ML estimates for materials that may not exist:

Sn3SiO8 (P1) / ML-r2SCANh (remark: without LO-TO splitting) / ω_max(Γ): 926 cm-1